Estimated by a model fitted to DFT

With ML-HSE, we obtain for the Ni_Ge-Mg_Ge complex in α-quartz GeO₂ an association energy (isolated defects minus complex) for Mg_Ge⁰ + Ni_Ge⁰ → (Mg_Ge–Ni_Ge)⁰ of 1.59 eV.